Machine-learning estimates, not calculations

1. TlSe(100)/KLaTe$_2$(0001) interface: surrogate r2SCAN+rVV10 work of separation 0.28 J/m²